{"formula": "CdS(0001) with a Ni3Sb overlayer", "xc": "ML-DFT (r2SCAN)", "energy per unit interface area [J/m2]": 0.5}
{"formula": "Zr2Ni on GaAs(110)", "xc": "ML-DFT (r2SCAN)", "energy per unit interface area [J/m2]": -0.4}
{"formula": "VNi2 on O-terminated diamond(001)", "xc": "ML-DFT (r2SCAN)", "energy per unit interface area [J/m2]": -2.7}
{"formula": "InAs(001) with a TiGa3 overlayer", "xc": "ML-DFT (r2SCAN)", "energy per unit interface area [J/m2]": 0.9}
{"formula": "Si(111) with a Be2Fe overlayer", "xc": "ML-DFT (r2SCAN)", "energy per unit interface area [J/m2]": 1.6}
{"formula": "SiGe(110) with a ZrGa2 overlayer", "xc": "ML-DFT (r2SCAN)", "energy per unit interface area [J/m2]": 0.8}
{"formula": "Sc5Si3 on ZnTe(110)", "xc": "ML-DFT (r2SCAN)", "energy per unit interface area [J/m2]": -0.1}
{"formula": "BAs(001) with a Zr3Au overlayer", "xc": "ML-DFT (r2SCAN)", "energy per unit interface area [J/m2]": 0.0}